We used a machine-learned model to estimate what the named method would give for every value below; these are not calculations or measurements. Some random noise has been added.

ML-estimated r2SCAN work of separation after relaxation for Ta(110) bonded to MoSi2(001) (molybdenum disilicide structure) with C impurities at 1.1e15 cm⁻² in between (remark: not checked against measurements): 1.6 J/m2.
For the Sb(0001)-on-orthorhombic perovskite-type LaGaO3(120) interface carrying F at 11.5 atoms per nm² (remark: this method failed a lab check: a work of adhesion's change between two substrates), the ML-estimated r2SCAN+rVV10 work of separation after relaxation is about 1.4 J/m².
The ML-estimated HSE06 value of the defect-pair binding energy for Zr occupying one Zn site and one Br atom in place of a host O atom on neighbouring sites in crystalline InGaZnO4, with Ga and Zn ordered in rows (remark: all defects neutral) is -0.44 eV.
For an interstitial Nb atom attached to the Al3V cluster in Si, we find the ML-estimated HSE06 trapping energy (energy released when the neutral cluster binds one more neutral interstitial) to be about 2.1 eV.
With ML-estimated r2SCAN, the relaxed work of separation (impurity left on the energetically preferred surface) for Cu3Au(111)/rhombohedral trifluoride-type AlF3(10-10) with 1.3e15 Cl atoms per square centimetre between film and substrate (remark: not checked against measurements) is about 0.0 J/m².
We consider the Pd interstitial with a single Cr interstitial as its nearest neighbour in Si (Fd-3m), for which the ML-estimated HSE06 pair binding energy (energy of the isolated neutral defects minus that of the neutral pair) is 1.4 eV.
In ML-estimated r2SCAN, the interface segregation energy (referenced to the dopant inside the semiconductor, negative if the best interface site attracts it) associated with an extra vanadium atom between lattice sites at the boundary between Si(001) and a film of CaAl2 (remark: an idealized interface) is -0.6 eV.
For a single Ga vacancy as a nearest neighbour of a single Co atom replacing Ga in GaN, ML-estimated HSE06 gives the neutral-state binding energy as about 1.17 eV.
ML-estimated r2SCAN+rVV10 work of separation (relaxed, with the impurity staying on whichever surface gives the lower energy) for the Au(001)-on-ReB2(10-10) (rhenium diboride structure) interface carrying N at 3.1 atoms per nm² (remark: this method has passed no lab check, and failed one on pairs that react): about 2.9 J/m².
The ML-estimated r2SCAN number for the segregation energy (dopant energy at the best interface site minus that inside the semiconductor) of the B interstitial at the Si(111) face beneath a layer of Ru (hcp) (remark: an idealized interface) is -2.9 eV.
In the ML-estimated HSE06 description of the nearest-neighbour configuration of Re at a site normally held by Ge and Re substituting for Ge in SiGe, ordered as zinc blende (the real alloy is random) (remark: all defects neutral), the binding energy is 0.2 eV.
The ML-estimated r2SCAN value of the best-site segregation energy (interface minus semiconductor interior) for Ag at an interstitial site at the plane of contact between CoSi2 (fluorite type) and Si(111) (remark: an idealized interface) is -0.47 eV.
In the ML-estimated HSE06 description of Ge containing interstitial Mn attached to the AlV complex, the capture energy (drop in energy on adding one neutral interstitial to the neutral cluster) is 2.86 eV.
Going by ML-estimated r2SCAN, the segregation energy (best interface site versus semiconductor bulk, negative values favour pile-up) for Na at an interstitial site at the interface of Ge(111) with an overlayer of TaGe2 (remark: an idealized interface) should be -0.3 eV.
The pairwise binding energy that ML-estimated HSE06 assigns to the H_O substitutional defect adjacent to the Zn_Sn substitutional defect in litharge-type SnO (remark: all defects neutral) is 1.46 eV.
The ML-estimated r2SCAN relaxed interfacial work of separation for the Re(0001)/wurtzite-type ZnO(10-10) interface with a sheet density of 6.0e14 Cl atoms per cm² (remark: not checked against measurements) is 0.2 J/m2.
